Machine-learning estimates, not calculations

According to ML-predicted hybrid DFT (HSE06), the (Au_C–Ca_Si) defect complex in 3C-carborundum (remark: shallow levels aren't counted) has a (+/0) donor level above the valence band of 0.79 eV. According to surrogate DFT (r2SCAN), Ar_i migration in rhombohedral lithium metatantalate (charge state 0) has a migration barrier of 0.87 eV. At the ML-hybrid DFT (HSE06) level, the (Cl_i–Cr_i) defect complex in alpha-germanium (remark: shallow levels aren't counted) shows a (+/0) donor level above the valence band of 0.68 eV. At the ML-estimated hybrid DFT (HSE06) level, the (Mo_Ga–O_i) defect complex in beta-gallia in C2/m shows an association energy ((Mo_Ga-O_i)⁰ formed from Mo_Ga⁰ + O_i⁰, isolated defects minus complex) of 1.49 eV. At the ML-estimated hybrid DFT (HSE06) level, Be migration by the interstitial mechanism in Y3Al5O12 in Ia-3d (garnet, charge +2) shows a migration barrier of 0.85 eV. According to ML-estimated hybrid DFT (HSE06), Ba on Sn's site next to N on O's site in alpha-SnO in P4/nmm has an association energy (p-type limit, E_F = E_v, isolated defects minus complex) of 0.16 eV. According to ML-predicted hybrid DFT (HSE06), As on In's site next to P on O's site in bixbyite In2O3 in Ia-3 has an association energy (E_F = E_v + E_g/2, isolated defects minus complex) of 0.06 eV. According to estimated DFT (r2SCAN), vacancy-mediated As diffusion on the C sublattice in diamond-cubic carbon (charge state +1) has a migration barrier of 8.66 eV. At the surrogate hybrid DFT (HSE06) level, the (Ba_Y–La_Y) defect complex in cubic yttrium(III) oxide in Ia-3 shows an association energy (E_F = E_v + E_g/2, isolated defects minus complex) of 0.04 eV. At the ML-hybrid DFT (HSE06) level, the (In_Si–P_Si) defect complex in beta-trisilicon tetranitride (remark: shallow levels aren't counted) shows a (+/0) donor level above the valence band of 0.02 eV. According to ML-predicted hybrid DFT (HSE06), the (N_Si–Sb_Si) defect complex in zinc blende Si0.5Ge0.5 (ordered alloy phase) (remark: shallow levels aren't counted) has a (2+/+) double donor level above the valence band of 0.07 eV. At the estimated hybrid DFT (HSE06) level, Be on Hf's site next to Be on Hf's site in monoclinic HfO2 in P21/c (remark: shallow levels aren't counted) shows a (0/-) acceptor level below the conduction band of 4.01 eV.